Values estimated by a neural network.

[ML-r²SCAN] GaSc31Se32Te16 [C2/m], (10-1) surface: specific surface energy = 0.4 J m⁻²
[ML-r²SCAN] Hf4In4Si7B25 [P6mm]: bulk modulus K = 141 GPa
[ML-r2SCAN with HSE06 band edges] Cu3Se2/Si(100) metal-semiconductor junction (remark: this method failed a lab check): n-type SBH = 0.5 eV
[ML-r²SCAN] Mg4Zn12SnH3Ir4 [#123]: shear elastic modulus = 49 GPa